Estimated by a model fitted to DFT

compound; theory; remark; interface separation energy [J m-2]
Pm-3m TbMg(111) on Fm-3m LiBr(100); estimated r²SCAN+rVV10; this method failed a lab check: work of separation; 0.66
P6/mmm MgB2(10-11) on Fm-3m InTe(100); estimated r²SCAN+rVV10; -; 1.24